Estimates, from a fitted model

For each compound: ML-estimated unit-cell parameter c [Å]; ML-estimated elastic modulus [GPa]; ML-estimated Vickers hardness [GPa]; ML-estimated average atomic volume [Å³]
Fe1.2Ga0.8O3 (R-3c, #167) 14.10, 223, 10, 10.28
Y6MgGe4Fe2Ga7 (P4/mbm, #127) 4.852, 128, 5.9, 19.44
KMn (I41/acd, #142) 11.66, 14.5, 0.66, 36.1
PrNi2O2C (I4/mmm, #139) 9.56, 161, 8, 12.36
TmH3Pb3O6 (R3m, #160) 7.84, 49.1, 2.7, 14.22
Ni2Zn1.83In0.17 (P4/mmm, #123) 7.65, 156, 3.3, 12.46
Nb2B2FeRh5 (P4/mbm, #127) 3.319, 267, 9, 12.79
InReO4 (P42/mnm, #136) 5.40, 221, 11, 11.79
Mg2GaRh5P2 (P4/mbm, #127) 3.750, 196, 7.4, 13.94
KTa3Se2O12 (P63) 11.98, 93, 5.1, 14.90
K2.91Rb0.09TlF6 (I4/mmm) 11.26, 34.0, 1.0, 18.28
NbGeAu (P-62m, #189) 4.864, 163, 4.5, 16.55
VCrGe (P63/mmc, #194) 5.57, 213, 5.8, 13.35
CdBrF (P4/nmm) 7.88, 44.6, 0.78, 20.2
Rb2ZrTeO6 (R3) 10.63, 206, 7.3, 14.13
Mn5Sb2Co3O16 (P-3m1, #164) 10.63, 157, 8, 10.95